{"formula": "amorphous Si21Sb54As25", "xc": "an ML model of a learned potential", "density [g/cc]": 5.15}
{"formula": "EuNiIO6", "sg": "P312", "case": "(10-11) surface", "xc": "ML-r²SCAN", "adsorption energy of NH3 calculated with the r²SCAN functional [eV]": -1.41}